{"compound": "tetragonal Hf3Si2 (110) on top of cubic Cu3Au (110), lattice match 2", "method": "ML-r2SCAN+rVV10", "remark": "this method failed a lab check", "work of separation (WoS) [J m-2]": 4.13}
{"compound": "C6H6N2O2 (100)", "space_group": "#14", "method": "ML-r2SCAN+rVV10", "surface energy σ [J m-2]": 0.16}